Estimated by a model fitted to DFT

Within ML-predicted HSE06, substitutional lanthanum on the zirconium sublattice paired with a sodium atom occupying a zirconium site in monoclinic ZrO2 is found to have a binding energy of the complex formed via La_Zr(-1) + Na_Zr(+1) → La_Zr–Na_Zr(0) of 0.88 eV.
The Si_Ge-Ge_i complex in germanium was studied in surrogate HSE06, where its binding energy (positive if they attract) (between neutral defects) equals 0.41 eV.
Within ML-HSE06, Li on Al's site next to Li on Al's site in α-Al2O3 is found to have a fixed-charge binding energy (q = +1) of 1.21 eV.
A single Na atom replacing Hf paired with a single Mo atom replacing Hf at nearest-neighbour distance in monoclinic HfO2 was studied in ML-estimated HSE06, where its binding energy (positive if they attract) (Fermi level at mid-gap) equals 1.49 eV.
Na at a Zn site paired with S substituting for O in crystalline InGaZnO4, with Ga and Zn ordered in rows was studied in ML-predicted HSE06, where its binding energy for all-neutral constituents equals 1.1 eV.
A K atom at an interstitial site beside interstitial K in bixbyite In2O3 was studied in ML-estimated HSE06, where its pair binding energy for a Fermi level at the conduction band's bottom equals -0.24 eV.
Within ML-estimated HSE06, substitutional Ti on the C sublattice beside Be in place of one Si atom in 4H-SiC is found to have a charge-neutral pair binding energy of 3.47 eV.
The Zr_Si-Mn_i complex in β-Si3N4 (space group P63/m) was studied in ML-estimated HSE06, where its association energy for Zr_Si(0) + Mn_i(0) → Zr_Si–Mn_i(0) equals 0.7 eV.
Within ML-predicted HSE06, a complex of F on the O sublattice and an interstitial Na atom at nearest-neighbour separation in quartz (SiO2) (space group P3221) (remark: shallow levels aren't counted) is found to have an energy of the +2/0 transition below the conduction band bottom of 3.99 eV.
An extra C atom between lattice sites and substitutional B on the Ga site on neighbouring sites in wurtzite GaN (space group P63mc) was studied in ML-estimated HSE06 (remark: shallow levels aren't counted), where its ε(0/-1) measured down from the conduction band edge equals 0.09 eV.
Within surrogate r2SCAN, interstitially diffusing Ta, q = -1 in silicon is found to have a migration barrier of 2.22 eV.
Sn in place of one Al atom beside Si in place of one Al atom in wurtzite AlN was studied in ML-HSE06 (remark: shallow levels aren't counted), where its location of ε(+2/0) above the valence band edge equals 3.87 eV.
P on the Ti sublattice as a nearest neighbour of Cl occupying one O site in anatase TiO2 was studied in ML-predicted HSE06, where its pair binding energy at total charge +2 equals 0.42 eV.
The La_In-V_In pair in CuAu-I ordered InGaAs2 (an ordered alloy) was studied in surrogate HSE06, where its defect-pair binding energy for La_In(0) + v_In(-2) → La_In–v_In(-2) equals 0.28 eV.
Substitutional Fe on the Ga site in the first coordination shell of the Cu_Ga substitutional defect in β-Ga2O3 was studied in estimated HSE06 (remark: shallow levels aren't counted), where its 0/-1 transition level relative to the CBM (downward) equals 2.44 eV.